# Approximate values from a learned model for real and hypothetical materials

With an ML model of a dielectric-dependent hybrid + spin-orbit coupling, we obtain for the La0.5Y0.5Al0.25Sc0.75O3/CaSnO3 heterojunction, (001) orientation, at the in-plane lattice constant of BaSnO3 (remark: this method failed a lab check) a conduction band offset E_c(CaSnO3) − E_c(La0.5Y0.5Al0.25Sc0.75O3) of -2.48 eV.
Calculations on MgSr4Si2N6 (Fddd) (at 300 K) with ML-r2SCAN yield a lattice thermal conductivity κ_l in the absence of isotopic disorder of 3.6 W/(m·K).
Calculations on BaH2I2 (C2/m) with ML-r2SCAN+rVV10 yield a CBM effective mass of 0.75 m_e.
Calculations on a missing Te atom in indium gallium telluride (InGa3Te4) (P2/m) (in the growth that favours it most) with ML-r2SCAN+rVV10 with HSE06 band edges (remark: further charges may be stable) yield a formation energy with the Fermi level at midgap of 1.32 eV.
Calculations on HAt3(10-2) surface (P21/c) with ML-r2SCAN+rVV10 yield a surface energy of 0.16 J/m².
Calculations on the (11-20) surface of mercury cadmium telluride (HgCd3Te8) (R3) with ML-r2SCAN+rVV10 yield a surface energy of 0.38 J/m².
With ML-r2SCAN+rVV10, we obtain for amorphous Fe72In21Mg7 oxide (remark: a learned potential made the glass) a mass per unit volume of 5.55 g/cm^3.
Calculations on a-Si0.62Zr0.22P0.16O1.51N0.38 with ML-r2SCAN+rVV10 (remark: a learned potential made the glass) yield a per-atom formation energy of -2.60 eV per atom.
Calculations on Ga16H17NSi (P-1) with ML-r2SCAN+rVV10 yield a hole mass of 1.20 m_e.
Calculations on a stack with a mixed oxide of lithium (50%) and magnesium (50%) between amorphous SiO2 and amorphous HfO2 with ML-r2SCAN (remark: a learned potential made the glass; this method failed a lab check; the HfO2 is largely crystalline) yield a threshold voltage shift of -0.658 V.
Calculations on the (100) surface of sodium gold chromium sulfide (Na2AuCrS4) (Pbam) with ML-r2SCAN yield a VBM depth below vacuum of 4.64 eV.
Calculations on Cd2HgTe2S (Pmm2) with ML-r2SCAN yield an ε_∞ (r2SCAN) of 8.5.
With ML-HSE06 + spin-orbit coupling, we obtain for AlSb/InAs0.8125Sb0.1875 on GaSb(001) (remark: this method failed a lab check) a conduction band offset E_c(InAs0.8125Sb0.1875) − E_c(AlSb) of -1.37 eV.
Calculations on amorphous Y81Al19 oxynitride with 50% N with ML-r2SCAN+rVV10 (remark: a learned potential made the glass) yield a per-atom formation energy of -2.60 eV per atom.
Calculations on In in Mo at 550 K with ML-r2SCAN yield a grain boundary segregation free energy of -0.94 eV.
Calculations on a Sb dopant on a Sn site in SnAg2SSe2 (Cmc21) with ML-HSE06 (remark: further charges may be stable) yield a (-/0) CTL above the VBM of 0.63 eV.
With ML-r2SCAN+rVV10 with HSE06 band edges, we obtain for Zn (0001)/rock salt-type NaCl (001) an E_c − E_F at the interface of 3.07 eV.
With ML-HSE06, we obtain for InP3W3N3O12 (P-1) a predicted E_gap of 1.21 eV.
Calculations on Ba2CoZn3 intermetallic (Fmmm) with ML-r2SCAN yield a predicted E_gap of 0.00 eV.
Calculations on 1L-phosphorene contacted by Pt3Sn (111) with ML-r2SCAN+rVV10 yield an ideal work of separation (unrelaxed) of 2.09 J/m².
With ML-r2SCAN+rVV10, we obtain for the (100) surface of Cu4AgAl3 intermetallic (Pmma) a surface energy of 1.44 J/m².
With ML-r2SCAN, we obtain for platinum aluminum iridium oxide (PtAlIrO6) (P-31c) an E_f of -1.34 eV per atom.
Calculations on a-Hf0.54Si0.46O1.63N0.24 with ML-r2SCAN+rVV10 (remark: a learned potential made the glass) yield a per-atom formation energy of -3.06 eV per atom.
Calculations on a-TeO2-ZnO (molar ratio 50:50) with ML-r2SCAN+rVV10 (remark: a learned potential made the glass) yield a mass per unit volume of 5.56 g/cm^3.